Ba₃ScTe₄ (Cmmm) was studied in ML-r2SCAN, where its reflectance at a wavelength of 633 nm equals 18 %. Mg₂NiIr (P2₁/m) was studied in ML-r2SCAN, where its reflectance at a wavelength of 633 nm equals 60 %. Sr₂CeTi₂O₇ (I4/mmm) was studied in ML-r2SCAN+U, where its reflectance at a wavelength of 633 nm equals 8 %. Within ML-r2SCAN, YNi₄Zn (F4̄3m) is found to have a reflectance at a wavelength of 633 nm of 68 %. Within ML-r2SCAN, Sc₄Pd₂V₃ (C2/m) is found to have a reflectance at a wavelength of 633 nm of 54 %. Cu₂PdGa (F4̄3m) was studied in ML-r2SCAN+rVV10, where its reflectance at a wavelength of 633 nm equals 83 %. Within ML-r2SCAN, Mg₃Rh₂In₇ (C2/c) is found to have a reflectance at a wavelength of 633 nm of 65 %. Within ML-r2SCAN, Pd₆YO₈ (Fm3̄m) is found to have a reflectance at a wavelength of 633 nm of 29 %. Within ML-r2SCAN, GaVSi₂ (P4/mmm) is found to have a reflectance at a wavelength of 633 nm of 52 %. Within ML-r2SCAN, CaMg2ZrPd3 (Imma) is found to have a reflectance at a wavelength of 633 nm of 57 %. Mg3C (P-6m2) was studied in ML-r2SCAN, where its reflectance at a wavelength of 633 nm equals 68 %. Within ML-r2SCAN, Sr₂MgSn₂ (Immm) is found to have a reflectance at a wavelength of 633 nm of 49 %. Within ML-r2SCAN, Sr₅Y₃Zn₃Fe₆Ni₁₈ (Pc) is found to have a reflectance at a wavelength of 633 nm of 58 %. Within ML-r2SCAN, Sc₈SeP₃S₄ (R3̄m) is found to have a reflectance at a wavelength of 633 nm of 17 %. Within ML-r2SCAN, Ge₄GaSnN₂ (P6̄m2) is found to have a reflectance at a wavelength of 633 nm of 41 %. Rh₂GeSb (Pmc2₁) was studied in ML-r2SCAN, where its reflectance at a wavelength of 633 nm equals 52 %.